Estimates from a network trained on simulations for real and hypothetical materials (not simulated directly)

When a NbRh3/Ge (110) Schottky junction is calculated with ML-r²SCAN with HSE06 band edges (remark: this method failed a lab check), the electron barrier is 0.58 eV.
When MgY2Se3 (magnesium yttrium selenide) (P-3m1) is calculated with ML-r²SCAN, the shear modulus is 35.3 GPa.
We ran ML-r²SCAN on La2TiO5 (lanthanum titanium oxide) (Cmc21) and found that its static dielectric constant is 19.9.
When Rh2PtBi2 intermetallic (P-6m2) is calculated with ML-r²SCAN, the plasma frequency is 4.60 eV.